NaPb₃SiSe₄Br₃ in P6₃ by ML-r2SCAN → electronic contribution to the dielectric constant from r2SCAN 6.04
non-crystalline B₃₇H₁₇Si₄₆ (2.564 g/cm3) by ML-r2SCAN (remark: a learned potential made the glass) → static k value 19.8
Ta(110) [Im3̄m] on a Zr(0001) [P6₃/mmc] substrate, lattice match 3 by ML-r²SCAN+rVV10 (remark: this method failed a lab check) → ideal work of separation (W_sep) 4.27 J m-2
WCo₄Al in F4̄3m by ML-r2SCAN → formation energy 0.01 eV/atom
CaHgO₂ (112̄0) in R3̄m, from the bulk band edges by ML-HSE06 → IP 5.79 eV
Y2Zn2Se5 in Cm, Zn vacancy by ML-HSE06 (remark: further charges may be stable) → trap level E_t − E_v (1-/0) 0.42 eV
MnGa₂NiGe₂ in Cmme by ML-r2SCAN → formation energy -0.12 eV/atom
Sr₂Al₂In₃ in P2₁2₁2 by ML-r2SCAN → ħω_p 3.03 eV
CaAl2Sn12 in C2/m by ML-r2SCAN → formation energy -0.02 eV/atom
Ba₃P₂O₈(0001) [R3̄m] deposited on MgH₂(101) [P4₂/mnm] by ML-r²SCAN+rVV10 with HSE06 band edges → barrier height for holes going from the film to the substrate 0.43 eV
RbGeTaO₅ in Pna2₁ by ML-r2SCAN → bulk modulus K 75 GPa
Na2SnF6 in P42/mnm by ML-HSE06 → ε_∞ 1.86
In5O2Te3 in C2/m by ML-r2SCAN → shear modulus 15.7 GPa
Cr2V3O10 in P-1, (10-1) surface, from the bulk band edges by ML-r²SCAN+U → IP 6.21 eV
Ga₆Fe₉O₃₅ (0001) in P6₃/mmc by ML-r2SCAN → ΔE_ads(H₂O) at the r²SCAN level -0.98 eV
non-crystalline Si₀.₈Ta₀.₂O₁.₈₂₉N₀.₁₈₁ by an ML model of a learned potential → density (d) 3.29 g/cm^3
fcc Pt, dilute limit of Si doping by ML-r2SCAN → enthalpy of solution from the pure element -1.40 eV
Pna21 BiInO3(010) on F-43m InAs(100) by ML-r²SCAN+rVV10 with HSE06 band edges → barrier height for holes going from the film to the substrate -1.87 eV
MgSnGaSe3 in P2221 by ML-r2SCAN → shear modulus 15.5 GPa
Y₂SnSe₄ (001) in Pnma by ML-r²SCAN+rVV10 → IP 5.52 eV
CaAu₂SiS₄ in I222 by ML-r²SCAN and r²SCAN+rVV10 → ε_∞ 6.15
Li₃Sb(111) [Fm3̄m] on a WS₂(0001) [P6₃/mmc] substrate by ML-r²SCAN+rVV10 (remark: this method failed a lab check) → ideal work of separation (W_sep) 0.45 J m-2
Ti₄S in P4₂/n by ML-r2SCAN → bulk modulus K 133 GPa
Ca₂CuZn₂P₃ in P6₃/mmc, hydrogen interstitial defect (Hᵢ) by ML-r²SCAN with HSE06 band edges (remark: further charges may be stable) → trap level E_t − E_v (1-/0) 0.05 eV